Estimated by a model fitted to DFT

Formula & Space group & Case & Theory & Remark & Result \\
\hline
monoclinic HfO2 & P21/c & S on O's site next to interstitial vanadium (V, which isn't a vacancy) & ML-predicted HSE06 & shallow levels aren't counted & (+2/+3) level relative to the valence band maximum 2.51 eV \\
hexagonal GaN & - & C atom occupying a Ga site paired with Hf substituting for Ga & ML-estimated HSE06 & shallow levels aren't counted & +2/+1 ionization level above the VBM 2.68 eV \\